# ML estimates

Calculations on tetragonal Fe₄AgIr₃Rh₁₀ (space group P4̄m2, #115) with ML-DFT-r2SCAN yield a formation energy per atom of -0.06 eV per atom.